According to ML-r2SCAN, SrLaCuTe3 (#11) has a r2SCAN high-frequency relative permittivity of 7.6.
According to ML-HSE06, KNbO2F2 (Ama2) has a clamped-ion dielectric permittivity ε(∞) of 2.9.